Values estimated by a neural network for known or invented materials (not simulated directly):

When the a-La0.7Ca0.3O1.35–gallium nitride interface is calculated with ML-r2SCAN with hybrid band edges (remark: a learned potential made the glass; this method failed a lab check), the electron barrier height is 1.54 eV.